{"compound": "a-ZnO–BaO–Bi2O3 (50 mol% ZnO, 45.8 mol% BaO, 4.2 mol% Bi2O3)", "method": "ML-r²SCAN", "remark": "a learned potential made the glass", "DC dielectric constant": 15}
{"compound": "a-B0.68Hf0.32O0.97N0.46", "method": "ML-r²SCAN", "remark": "a learned potential made the glass", "DC dielectric constant": 9}
{"compound": "amorphous Si30W25Zn25Ga20 oxide", "method": "ML-r²SCAN", "remark": "a learned potential made the glass", "DC dielectric constant": 8}
{"compound": "a-Ge6Si44Se50 (at.%)", "method": "ML-r²SCAN", "remark": "a learned potential made the glass", "DC dielectric constant": 9}
{"compound": "a-In6Ge12Te60Se22 (at.%)", "method": "ML-r²SCAN", "remark": "a learned potential made the glass", "DC dielectric constant": 25}
{"compound": "a-ZrO2–HfO2–Ta2O5 (78.6 mol% ZrO2, 19.4 mol% HfO2, 2 mol% Ta2O5)", "method": "ML-r²SCAN", "remark": "a learned potential made the glass", "DC dielectric constant": 23}
{"compound": "a-ZnO–GeO2–SnO2 (60 mol% ZnO, 32 mol% GeO2, 8 mol% SnO2)", "method": "ML-r²SCAN", "remark": "a learned potential made the glass", "DC dielectric constant": 12}
{"compound": "a-Mo26Si25H49 (at.%, 1.929 g/cm3)", "method": "ML-r²SCAN", "remark": "a learned potential made the glass", "DC dielectric constant": 12}
{"compound": "a-Si0.93Zr0.07O1.48N0.35", "method": "ML-r²SCAN", "remark": "a learned potential made the glass", "DC dielectric constant": 5.2}
{"compound": "a-Ge43Sb7Se14S36 (at.%)", "method": "ML-r²SCAN", "remark": "a learned potential made the glass", "DC dielectric constant": 18}
{"compound": "amorphous Al76Ti18Ni6 oxynitride with 91% N", "method": "ML-r²SCAN", "remark": "a learned potential made the glass", "DC dielectric constant": 14}
{"compound": "a-HfO2–ZrO2–SiO2 (48 mol% HfO2, 39 mol% ZrO2, 13 mol% SiO2)", "method": "ML-r²SCAN", "remark": "a learned potential made the glass", "DC dielectric constant": 18}